Compound & Method & Remark & Result \\
\hline
interface of LaInO$_{3}$ with K$_{0.5}$Na$_{0.5}$Ta$_{0.25}$Nb$_{0.75}$O$_{3}$ (substrate: KNbO$_{3}$(001)) & an ML model of a dielectric-dependent hybrid+SOC & this method failed a lab check & ΔE$_{v}$ (LaInO$_{3}$ relative to K$_{0.5}$Na$_{0.5}$Ta$_{0.25}$Nb$_{0.75}$O$_{3}$) 0.12 eV \\
interface of Ba$_{0.5}$Sr$_{0.5}$Zr$_{0.25}$Hf$_{0.75}$O$_{3}$ with Ba$_{0.5}$Sr$_{0.5}$Zr$_{0.25}$Sn$_{0.75}$O$_{3}$ (substrate: KTaO$_{3}$(001)) & an ML model of a dielectric-dependent hybrid+SOC & this method failed a lab check & ΔE$_{v}$ (Ba$_{0.5}$Sr$_{0.5}$Zr$_{0.25}$Hf$_{0.75}$O$_{3}$ relative to Ba$_{0.5}$Sr$_{0.5}$Zr$_{0.25}$Sn$_{0.75}$O$_{3}$) 0.20 eV \\
interface of β-In$_{0.25}$Ga$_{1.75}$O$_{3}$ with β-Al$_{1.5}$In$_{0.5}$O$_{3}$ (substrate: β-AlIn$_{0.5}$Ga$_{0.5}$O$_{3}$(010)) & an ML model of a dielectric-dependent hybrid+SOC & this method failed a lab check & ΔE$_{v}$ (β-In$_{0.25}$Ga$_{1.75}$O$_{3}$ relative to β-Al$_{1.5}$In$_{0.5}$O$_{3}$) 0.21 eV \\
interface of BaZrO$_{3}$ with Ba$_{0.5}$Sr$_{0.5}$ZrO$_{3}$ (substrate: BaSnO$_{3}$(001)) & an ML model of a dielectric-dependent hybrid+SOC & this method failed a lab check & ΔE$_{v}$ (BaZrO$_{3}$ relative to Ba$_{0.5}$Sr$_{0.5}$ZrO$_{3}$) 0.10 eV \\
interface of β-Al$_{0.25}$In$_{0.25}$Ga$_{1.5}$O$_{3}$ with β-Al$_{0.75}$In$_{0.5}$Ga$_{0.75}$O$_{3}$ (substrate: β-Al$_{1.5}$In$_{0.5}$O$_{3}$(001)) & an ML model of a dielectric-dependent hybrid+SOC & this method failed a lab check & ΔE$_{v}$ (β-Al$_{0.25}$In$_{0.25}$Ga$_{1.5}$O$_{3}$ relative to β-Al$_{0.75}$In$_{0.5}$Ga$_{0.75}$O$_{3}$) -0.09 eV \\
interface of Sr$_{0.5}$Pb$_{0.5}$HfO$_{3}$ with BaSnO$_{3}$ (substrate: SrTiO$_{3}$(001)) & an ML model of a dielectric-dependent hybrid+SOC & this method failed a lab check & ΔE$_{v}$ (Sr$_{0.5}$Pb$_{0.5}$HfO$_{3}$ relative to BaSnO$_{3}$) 1.61 eV \\
interface of LaAl$_{0.25}$In$_{0.75}$O$_{3}$ with SrZrO$_{3}$ (substrate: SrTiO$_{3}$(001)) & an ML model of a dielectric-dependent hybrid+SOC & this method failed a lab check & ΔE$_{v}$ (LaAl$_{0.25}$In$_{0.75}$O$_{3}$ relative to SrZrO$_{3}$) 0.76 eV \\
interface of NaTaO$_{3}$ with K$_{0.5}$Ag$_{0.5}$TaO$_{3}$ (substrate: SrTiO$_{3}$(001)) & an ML model of a dielectric-dependent hybrid+SOC & this method failed a lab check & ΔE$_{v}$ (NaTaO$_{3}$ relative to K$_{0.5}$Ag$_{0.5}$TaO$_{3}$) -0.60 eV \\
interface of β-Al$_{1.25}$In$_{0.5}$Ga$_{0.25}$O$_{3}$ with β-Al$_{1.25}$In$_{0.25}$Ga$_{0.5}$O$_{3}$ (substrate: β-Al$_{0.75}$Ga$_{1.25}$O$_{3}$(010)) & an ML model of a dielectric-dependent hybrid+SOC & this method failed a lab check & ΔE$_{v}$ (β-Al$_{1.25}$In$_{0.5}$Ga$_{0.25}$O$_{3}$ relative to β-Al$_{1.25}$In$_{0.25}$Ga$_{0.5}$O$_{3}$) 0.03 eV \\
β-In0.5Ga1.5O3/β-Al0.5Ga1.5O3 on β-Al0.75Ga1.25O3(010) & an ML model of a dielectric-dependent hybrid+SOC & this method failed a lab check & ΔE$_{v}$ (β-In$_{0.5}$Ga$_{1.5}$O$_{3}$ relative to β-Al$_{0.5}$Ga$_{1.5}$O$_{3}$) 0.03 eV \\
interface of β-Al$_{0.75}$Ga$_{1.25}$O$_{3}$ with β-Al$_{0.75}$In$_{0.5}$Ga$_{0.75}$O$_{3}$ (substrate: β-Al$_{0.5}$Ga$_{1.5}$O$_{3}$(001)) & an ML model of a dielectric-dependent hybrid+SOC & this method failed a lab check & ΔE$_{v}$ (β-Al$_{0.75}$Ga$_{1.25}$O$_{3}$ relative to β-Al$_{0.75}$In$_{0.5}$Ga$_{0.75}$O$_{3}$) -0.25 eV \\
interface of LaScO$_{3}$ with Sr$_{0.5}$Pb$_{0.5}$Hf$_{0.75}$Ti$_{0.25}$O$_{3}$ (substrate: PbSnO$_{3}$(001)) & an ML model of a dielectric-dependent hybrid+SOC & this method failed a lab check & ΔE$_{v}$ (LaScO$_{3}$ relative to Sr$_{0.5}$Pb$_{0.5}$Hf$_{0.75}$Ti$_{0.25}$O$_{3}$) -0.85 eV \\
interface of Sr$_{0.5}$Ca$_{0.5}$ZrO$_{3}$ with SrZrO$_{3}$ (substrate: LaScO$_{3}$(001)) & an ML model of a dielectric-dependent hybrid+SOC & this method failed a lab check & ΔE$_{v}$ (Sr$_{0.5}$Ca$_{0.5}$ZrO$_{3}$ relative to SrZrO$_{3}$) 0.00 eV \\
interface of K$_{0.5}$Ag$_{0.5}$NbO$_{3}$ with Ba$_{0.5}$Sr$_{0.5}$TiO$_{3}$ (substrate: NaTa$_{0.75}$Nb$_{0.25}$O$_{3}$(001)) & an ML model of a dielectric-dependent hybrid+SOC & this method failed a lab check & ΔE$_{v}$ (K$_{0.5}$Ag$_{0.5}$NbO$_{3}$ relative to Ba$_{0.5}$Sr$_{0.5}$TiO$_{3}$) 0.21 eV \\
interface of Na$_{0.5}$Ag$_{0.5}$TaO$_{3}$ with Ba$_{0.5}$Pb$_{0.5}$TiO$_{3}$ (substrate: AgSbO$_{3}$(001)) & an ML model of a dielectric-dependent hybrid+SOC & this method failed a lab check & ΔE$_{v}$ (Na$_{0.5}$Ag$_{0.5}$TaO$_{3}$ relative to Ba$_{0.5}$Pb$_{0.5}$TiO$_{3}$) -0.58 eV \\
interface of LaGa$_{0.25}$Sc$_{0.75}$O$_{3}$ with KNbO$_{3}$ (substrate: SrHfO$_{3}$(001)) & an ML model of a dielectric-dependent hybrid+SOC & this method failed a lab check & ΔE$_{v}$ (LaGa$_{0.25}$Sc$_{0.75}$O$_{3}$ relative to KNbO$_{3}$) -0.32 eV \\